cubic Mn1 Ru1 Si2 [Fm3̄m, #225] by ML-r²SCAN => plasma frequency 5.5 eV
tetragonal Cr2 Ta1 V3 [P4/mmm, #123] by ML-r²SCAN => plasma frequency 5.3 eV
monoclinic Ba6 N1 S1 [C2/m, #12] by ML-r²SCAN+rVV10 => plasma frequency 1.4 eV
tetragonal Ag1 Co1 Mo1 Si1 V1 Zn1 [P4/nmm, #129] by ML-r²SCAN => plasma frequency 3.3 eV
Y6Hf6Ge2Te3 [C2/c] by ML-r²SCAN => plasma frequency 1.9 eV
tetragonal Ba1 Fe1 Ge1 [P4/nmm, #129] by ML-r²SCAN+rVV10 => plasma frequency 0.8 eV
orthorhombic Ca1 Ge2 Ir2 Pt2 Y1 [Cmcm, #63] by ML-r²SCAN => plasma frequency 3.5 eV
monoclinic Ga1 Ge4 Ni2 Tm4 [C2/m, #12] by ML-r²SCAN => plasma frequency 2.6 eV
tetragonal C1 La1 Mg1 Sc2 [P4/mmm, #123] by ML-r²SCAN => plasma frequency 2.5 eV
rhombohedral Ga2 In6 Ir2 V2 Y3 Zn3 [R3̄m, #166] by ML-r²SCAN => plasma frequency 2.2 eV
ZrCoNiIn [F-43m] by ML-r²SCAN => plasma frequency 2.8 eV
Ba3AlIn3Ga2Pd3 [P-3] by ML-r²SCAN => plasma frequency 3.5 eV
orthorhombic C2 Fe2 Sr1 [Fddd, #70] by ML-r²SCAN => plasma frequency 1.8 eV
hexagonal La2 Mn3 Mo3 Rh2 Sc2 [P6/mmm, #191] by ML-r²SCAN => plasma frequency 2.4 eV
orthorhombic Ag1 Al1 Mg2 [Amm2, #38] by ML-r²SCAN => plasma frequency 6.6 eV
NaIn13Ni2Ir4 [I-4m2] by ML-r²SCAN => plasma frequency 3.4 eV
K4MgZrTi2S8 [Amm2] by ML-r²SCAN+rVV10, from the Fermi surface => mean plasma frequency 0.7 eV
Y3ScIr8 [R3m] by ML-r²SCAN => plasma frequency 2.7 eV
tetragonal As6 Au5 [P4/nmm, #129] by ML-r²SCAN, from the Fermi surface => mean plasma frequency 4.7 eV
orthorhombic Hf8 In21 Ir16 Ti16 V3 [Amm2, #38] by ML-r²SCAN => plasma frequency 1.5 eV
Pd5InAs [P4/mmm] by ML-r²SCAN => plasma frequency 3.4 eV
Hf2NiZn3 [P4mm] by ML-r²SCAN => plasma frequency 3.6 eV
monoclinic Au6 Bi16 Gd6 Y3 [P2₁, #4] by ML-r²SCAN+rVV10 => plasma frequency 2.9 eV
tetragonal Ag1 Ba5 Si2 [I4/mcm, #140] by ML-r²SCAN => plasma frequency 1.3 eV
tetragonal Ag2 Al1 B2 [P4₂/mnm, #136] by ML-r²SCAN => plasma frequency 4.9 eV
trigonal Bi2 La1 Rh2 Y1 [P3̄m1, #164] by ML-r²SCAN => plasma frequency 3.3 eV
monoclinic La3 Se6 Ta1 Zr2 [C2/m, #12] by ML-r²SCAN => plasma frequency 3.1 eV
orthorhombic La1 Zn3 [Pmmn, #59] by ML-r²SCAN => plasma frequency 3.8 eV
tetragonal Bi2 Rh2 Sr1 [I4/mmm, #139] by ML-r²SCAN+rVV10 => plasma frequency 3.9 eV
monoclinic Pd1 Pt2 Si4 Ta1 Zr2 [Cm, #8] by ML-r²SCAN => plasma frequency 2.4 eV
monoclinic Nb2 Ru3 Zn2 [C2/m, #12] by ML-r²SCAN => plasma frequency 3.2 eV
orthorhombic Co1 Fe8 Sn1 [Cmmm, #65] by ML-r²SCAN => plasma frequency 4.9 eV